Estimates, from a fitted model

# ML-estimated Debye temperature [kelvin]; ML-estimated thermal conductivity [W/(m K)]; ML-estimated bulk modulus [gigapascals]; ML-estimated T_m [K]; ML-estimated highest zone-center phonon frequency [cm⁻¹]
TaBiSe$_2$ (tantalum bismuth selenide) | 148, 5.3, 61, 1400, 241
Cd$_{0.98}$Fe$_{0.02}$Se (cadmium iron selenide) | 181, 5.1, 53, 1500, 193
Sr$_3$As$_2$(SiO$_4$)$_3$ | 421, 1.9, 72, 1400, 1046
Sr3LaYSe6 | 232, 0.9, 50, 1800, 217
La-Pr-Zn compound La$_2$Pr$_3$Zn$_2$ | 162, 6.9, 35, 960, 133
V$_{0.7}$Nb$_{0.3}$Ga$_{1.23}$Se$_3$ (vanadium niobium gallium selenide) | 222, 1.6, 43, 1300, 351
Ca$_3$Ti$_2$O$_5$F$_4$ | 501, 2.3, 100, 1600, 757
TbH$_4$N$_2$O$_{16}$ | 256, 1.4, 17, 420, 2618
Te$_{16}$Mo$_4$Pd$_3$ | 164, 9, 39, 1100, 263
Y$_4$GeP$_6$Pd$_8$ | 304, 13, 130, 1600, 389
Cmce Nd$_5$(SiAs)$_2$ | 266, 1.8, 71, 1800, 290
LiCl0.95Br0.05 | 393, 2.5, 34, 850, 222
NdSb$_2$Pt | 219, 9, 90, 1600, 170
Tb2Bi | 189, 6.4, 61, 2000, 138
RbP$_2$Os$_2$ | 238, 13, 60, 1700, 483
Sr$_2$MnCu$_2$As$_2$O$_2$ | 252, 2.1, 69, 1400, 417
Sr$_2$Ge$_2$Sb$_2$SF$_2$ | 227, 1.4, 46, 1100, 387
V2Se9 | 152, 1.6, 18, 710, 353
Ca$_2$Ni$_6$Se$_5$ (calcium nickel selenide) | 270, 15, 80, 1300, 273
I4/mmm GdB2Pt2C | 344, 14, 210, 2100, 1184
AsCoTe | 390, 8, 120, 1300, 304
CeNi$_2$Sb$_2$ (cerium nickel antimonide) | 252, 11, 90, 1500, 237
Ni2TbGe | 308, 11, 120, 1500, 244
ErTl$_2$Ge$_5$ (erbium thallium germanide) | 195, 12, 61, 850, 198
TbCuP$_2$ (terbium copper phosphide) | 326, 23, 110, 1500, 322
Dy-Ti-Nb compound DyTiNb | 215, 12, 80, 1600, 221
O$_2$AlI | 372, 10, 100, 1400, 807
Pr-Bi compound PrBi$_2$ | 156, 10, 56, 1300, 120
KFeW$_2$O$_8$ (potassium iron tungsten oxide) | 271, 2.6, 41, 1300, 1001
Ti-Pb compound Ti$_2$Pb | 272, 3.4, 110, 1600, 252
Nd$_3$ZrSb$_5$ (neodymium zirconium antimonide) | 238, 9, 71, 1800, 192
LuIPd4 | 213, 21, 100, 1600, 214